Estimates, from a fitted model

For each compound: ML-estimated enthalpy of formation [eV/atom]; ML-estimated atomic volume [Å³]; ML-estimated bulk modulus K [gigapascals]; ML-estimated thermal conductivity [W/(m K)]
Rb8Ga2GeSe9 = -1.20 34 19.3 0.59
cesium europium manganese phosphide (Cs3Eu3Mn6P7) = -0.89 25 31.4 2.32
Se3N2O [Cc] = 0.29 20 13.4 2.19
K2SO3 = -1.95 17.3 27.1 1.45
sodium platinum sulfide (Na2PtS2) = -0.97 20 43.5 1.92
Ba2NBr = -1.52 29 40.6 1.22
FeBiRhSO6 = -1.31 13.3 72 1.97
La8SiSO17 = -3.52 15.7 121 2.00